Estimated by a model fitted to DFT

| compound | symmetry | system | method | remark | transition level below conduction band (+2/+1) [eV] |
|---|---|---|---|---|---|
| alpha-quartz SiO2 | P3221 | Hf in place of one Si atom beside Br replacing an O atom | estimated HSE06 | shallow levels aren't counted | 7.38 |